README: all listed values are machine-learned estimates of what the stated method would give and should not be cited as calculations or measurements. Some random noise has been added.

Turning to the nearest-neighbour pair of Zn on the Ti sublattice and an empty O lattice site in rutile TiO2, the ML-estimated HSE06 neutral binding energy (referenced to the two isolated neutral defects, positive if pairing is favoured) amounts to 3.8 eV.
Within the ML-estimated HSE06 approximation, the neutral-pair binding energy for a pair of adjacent defects in zinc-blende GaAs comprising one O atom in place of a host As atom and a single N interstitial takes the value 1.9 eV.
ML-estimated HSE06 | Pt on the C sublattice adjacent to substitutional Br on the C site in C (remark: all defects neutral) | pair binding energy | 3.1 eV
The ML-estimated HSE06 pair binding energy (energy of the isolated neutral defects minus that of the neutral pair) for a pair of adjacent defects in zinc-blende GaP comprising C substituting for P and the S-on-P substitution is 1.8 eV.
Going by ML-estimated HSE06, the binding energy (energy released when two neutral defects form a neutral pair) for the nearest-neighbour configuration of the vanadium-on-Zr substitution and a single Pd interstitial in monoclinic ZrO2 should be 0.8 eV.
With the ML-estimated HSE06 functional, the binding energy (neutral pair relative to its separate neutral parts, positive if bound) for the Hf_i defect immediately neighbouring an extra Au atom between lattice sites in rutile GeO2 works out to 0.7 eV.
Checked the ML-estimated HSE06 binding energy (cost of moving the two defects far apart, all species neutral) for F at a site normally held by Sb as a nearest neighbour of As on the Sb sublattice in GaSb and got 0.4 eV.
Next is Ba occupying one Si site and the As_Si substitutional defect side by side in β-Si3N4, where ML-estimated HSE06 puts the defect-pair binding energy (all species neutral, positive for attraction) at 5.1 eV.
[ML-estimated HSE06] The pair binding energy (energy of the isolated neutral defects minus that of the neutral pair) for a vacancy left by a missing O atom with Bi occupying one O site as its nearest neighbour in wurtzite BeO is about 3.6 eV.
